Estimates, from a fitted model

For each compound: ML-estimated index n; ML-estimated forbidden gap [electron volts]; ML-estimated highest phonon frequency [cm⁻¹]; ML-estimated hardness [HV]
Bi3IIn2Te7, 4.83, 0.63, 150, 68
VCoAg3CO7, 2.19, 2.1, 1300, 302
BeSiP2, 2.97, 2.0, 610, 1291
NaErI4, 1.98, 3.9, 170, 65
K1.9Na0.1CoO2, 1.74, 2.2, 630, 217
Zn2PCl, 2.34, 2.7, 360, 261
Na2ReBH4O4, 1.67, 4.3, 3100, 262
Sr2MgP2(H2O5)2, 1.64, 7.4, 2500, 400
Cs3TbTaBr5Cl6, 1.77, 3.2, 330, 88
Ni(HSe)2, 2.88, 1.3, 2000, 175
InCl3, 1.77, 5.1, 310, 69
ZrGe3C2Nb2O9, 2.39, 2.7, 1100, 656
cubic Ba0.31Sr0.19Ca0.31Zn0.19F2 (Fm-3m, #225), 1.48, 8.7, 480, 240
PrAlAs2, 3.75, 1.1, 340, 529
LiHgBr3(H2O)2, 1.78, 3.6, 2500, 65
orthorhombic CaGe2(BSe4)2 (Pnma, #62), 2.63, 2.1, 650, 315
Cs5TiAlCr2O12, 1.84, 2.4, 990, 349
(NCl4)2ZrF6, 1.67, 3.6, 1400, 69
Mn2P1.8N0.2O7, 1.69, 4.6, 1200, 523
AgGe2(VO4)3, 2.15, 2.2, 1000, 744
Eu3Nb5.7Sb0.3O6N8, 2.85, 1.3, 870, 1034
Cs2Ca2Se3O12, 1.59, 4.9, 970, 243
BeZnGeC2O8, 1.62, 5.8, 1600, 559
MgPr8O13, 2.11, 4.6, 580, 786